compound, symmetry, case, method, adsorption energy of S by RPBE [eV]
orthorhombic HfCoAs, Pnma, (210) face, ML-RPBE, -1.83